| Formula | Space group | Theory | Remark | Result |
|---|---|---|---|---|
| Ti2AlP | P4/mmm | ML-r2SCAN | - | formation energy -0.78 eV/atom |
| CaZr0.5Hf0.5O3–SrZrO3 heterointerface grown on PbSnO3(001) | - | an ML model of a dielectric-dependent hybrid + SOC | this method failed a lab check | hole barrier from the first layer into the second 0.07 eV |
| AlTiTaO6 | P2_12_12, orthorhombic | ML-r2SCAN | - | estimated band gap 3.15 eV |
| Ag8Co2As | C2/m, monoclinic | ML-r2SCAN | - | plasma frequency 4.02 eV |